Machine-learning estimates, not calculations

## c-Si, Hᵢ-P_Si pair
ML-predicted HSE06 results
E_b (positive if bound) for E_F = E_v + E_g/2: 0.5 eV

## α-quartz SiO₂ (P3₂21), Hᵢ-Br_O pair
estimated HSE06 results
remark: shallow levels aren't counted
transition level ε(0/+2) measured from the VBM: 3.31 eV

## HfO2 (Pca21), Ag on Hf's site next to In on Hf's site
ML-predicted HSE06 results
remark: shallow levels aren't counted
transition level ε(-1/0) measured from the VBM: 0.91 eV

## monoclinic ZrO₂ (P2₁/c), Oᵢ-Sc_Zr pair
surrogate HSE06 results
E_b (positive if bound) for neutral pair from neutral constituents: 0.9 eV

## molybdenite (MoS₂) (P6₃/mmc), Fᵢ-Si_S pair
ML-estimated HSE06 results
remark: shallow levels aren't counted
transition level ε(-2/-1) measured from the VBM: 1.42 eV

## zinc-blende InP (F-43m), Ge on In's site next to Mg on In's site
ML-predicted HSE06 results
E_b (positive if bound) for Ge_In[+1] + Mg_In[-1] ⇌ (Ge_In-Mg_In)[0]: 0.29 eV

## HfSiO4 (I41/amd), Al on Si's site next to Be on Si's site
estimated HSE06 results
remark: shallow levels aren't counted
transition level ε(0/+1) measured from the VBM: 0.53 eV

## wurtzite ZnO (P63mc), Nb on Zn's site next to P on Zn's site
ML-predicted HSE06 results
E_b (positive if bound) for Nb_Zn[+2] + P_Zn[+1] ⇌ (Nb_Zn-P_Zn)[+3]: -0.54 eV

## Pt (Fm-3m), Cr migration by the vacancy mechanism, fcc, on Pt's site, paired with a vacancy of Pt
surrogate r²SCAN results
migration barrier: 1.25 eV

## HfZrO4 (Pc), Te on O's site next to interstitial H, an ordered alloy
ML-predicted HSE06 results
remark: shallow levels aren't counted
transition level ε(+1/+3) measured from the VBM: 1.86 eV

## wurtzite GaN (P6₃mc), Cᵢ-P_N pair
estimated HSE06 results
remark: shallow levels aren't counted
transition level ε(0/+1) measured from the VBM: 1.95 eV

## α-CaF₂, Hᵢ-Cl_F pair
ML-HSE06 results
E_b (positive if bound) for Cl_F[0] + Hᵢ[-1] ⇌ (Cl_F-Hᵢ)[-1]: 0.25 eV

## rhombohedral LiTaO₃ (R3c), vacancy-mediated S diffusion on the O sublattice, q = +2
estimated r²SCAN results
migration barrier: 2.03 eV

## zinc-blende GaSb (F-43m), Ge on Ga's site next to Te on Sb's site
ML-HSE06 results
E_b (positive if bound) for E_F = E_v + E_g/2: -0.35 eV

## c-BAs, Coᵢ-Si_As pair
estimated HSE06 results
E_b (positive if bound) for Si_As[-1] + Coᵢ[+1] ⇌ (Si_As-Coᵢ)[0]: 0.77 eV

## β-Si₃N₄, Zr_Si-Na_Si pair
ML-predicted HSE06 results
remark: shallow levels aren't counted
transition level ε(-3/-2) measured from the VBM: 2.57 eV

## Si₂N₂O (Cmc2₁), Liᵢ-N_Si pair
surrogate HSE06 results
E_b (positive if bound) for E_F = E_v + E_g/2: 2.23 eV

## zinc-blende AlAs (F4̄3m), interstitial N (Nᵢ) diffusion, q = +1
estimated r²SCAN results
migration barrier: 1.63 eV

## 3C-SiC (F4̄3m), Feᵢ-Clᵢ pair
ML-predicted HSE06 results
E_b (positive if bound) for Clᵢ[-1] + Feᵢ[+1] ⇌ (Clᵢ-Feᵢ)[0]: 1.29 eV

## β-Ga₂O₃, interstitial vanadium adjacent to interstitial F
ML-HSE06 results
E_b (positive if bound) for Fermi level at the host's own trapped hole's level: 0.14 eV

## zinc-blende CdTe (F4̄3m), interstitial He (Heᵢ) diffusion, q = +2
ML-r²SCAN results
migration barrier: 0.65 eV

## rutile GeO2 (P42/mnm), K on Ge's site next to W on Ge's site
estimated HSE06 results
remark: shallow levels aren't counted
transition level ε(0/+1) measured from the VBM: 0.86 eV

## bixbyite Sc₂O₃ (Ia3̄), interstitial Mn (Mnᵢ) diffusion, q = +2
surrogate r²SCAN results
migration barrier: 1.12 eV

## wurtzite AlN (P63mc), Zr on Al's site next to interstitial Ni
ML-HSE06 results
E_b (positive if bound) for Zr_Al[+1] + Niᵢ[0] ⇌ (Zr_Al-Niᵢ)[+1]: 0.4 eV